orthorhombic Hf₃GeS₈ (space group Immm); ML-DFT (r2SCAN); electron effective mass m* 0.40 mₑ
rhombohedral Ac₄GeSe₇ (space group R3), at 300 kelvin; ML-DFT (r2SCAN); isotopically pure lattice thermal conductivity 0.59 W/m-K
orthorhombic BiOCl (bismuthyl chloride) (space group Pnma), (210) face, from the bulk band edges; ML-r²SCAN+rVV10; VBM depth below vacuum 7.17 eV
monoclinic TiVO₂ (space group P2₁); ML-r²SCAN+U; formation energy from the elements -2.47 eV per atom
Bi₂O₂Se(101) on a Bi₂O₂Te(112) substrate; ML-r²SCAN+rVV10 with HSE06 band edges; valence-band edge of Bi₂O₂Se above that of Bi₂O₂Te -0.78 eV
trigonal Mg₅Au₃ (space group P3̄m1); ML-DFT (r2SCAN); K0 72 GPa
KNbO3/SrZr0.75Ti0.25O3 on Ca0.5Pb0.5Zr0.5Sn0.5O3(001); an ML model of a dielectric-dependent hybrid + spin-orbit coupling (remark: this method failed a lab check); valence-band edge of KNbO₃ above that of SrZr₀.₇₅Ti₀.₂₅O₃ 0.46 eV
BaGeO₃(001) with a Li(111) overlayer; ML-r²SCAN+rVV10 (remark: this method failed a lab check); work per unit area to separate the interface into two free surfaces 0.76 J/m²
cubic TiPt₇(331) surface (space group Fm3̄m); ML-DFT (r2SCAN); vacuum work function 5.06 eV
monoclinic Sn₅Ru(100) surface (space group C2/m); ML-DFT (r2SCAN); specific surface energy 0.52 J/m²
cubic ScMgNiGa (space group F4̄3m); ML-DFT (r2SCAN); predicted bandgap 0.00 eV
monoclinic Rb₂Ag₁₉Br₁₅F₁₄ (space group C2/m); ML-DFT (r2SCAN); formation energy from the elements -0.98 eV per atom
Au4TaIr5 (space group P4/mmm); ML-DFT (r2SCAN); ωp 5.58 eV
trigonal Al₅In₅Te₆P₆ (space group P3̄m1); ML-DFT (r2SCAN); hole mass 0.83 mₑ
triclinic NbTeSeI₂ (space group P1̄); ML-r²SCAN+rVV10; shear modulus 13.2 GPa
monoclinic KNaYF₅ (space group P2₁/c); ML-DFT (r2SCAN); high-frequency dielectric constant ε∞ 2.04
In₀.₈₁₂₅Ga₀.₁₈₇₅As/GaP heterojunction on InP(001); ML-HSE06 + spin-orbit coupling (remark: this method failed a lab check); valence-band edge of In₀.₈₁₂₅Ga₀.₁₈₇₅As above that of GaP 0.16 eV
tetragonal Ta₃Ga₂ (space group P4/mbm), neutral Ga vacancy, μ_Ga at the Ga-rich limit; ML-DFT (r2SCAN); defect formation energy 3.31 eV
orthorhombic Cr₃Ni₃Pd (space group Cmcm); ML-DFT (r2SCAN); ωp 2.31 eV
Zn3SiO4(O2) (space group C2221); ML-DFT (r2SCAN); predicted bandgap 2.27 eV
orthorhombic MnCu₃As₃Pt₄O₁₈ (space group Cmmm); ML-r²SCAN+U; formation energy from the elements -1.07 eV per atom
Zr2TiAuN (space group P4/mmm); ML-DFT (r2SCAN); formation energy from the elements -1.11 eV per atom
Cu(111) on TiO2(100) (rutile structure); ML-r²SCAN+rVV10 (remark: this method failed a lab check); reversible work per unit area to separate the interface into two free surfaces 0.72 J/m²
amorphous Sr61Si22Al13Y4 oxide; ML-DFT (r2SCAN) (remark: a learned potential made the glass); formation energy per atom (ΔEf) -3.19 eV per atom